{"compound": "CsRbNiAs", "space_group": "P21/m", "method": "ML-r2SCAN+rVV10", "electron DOS effective mass [mₑ]": 1.71}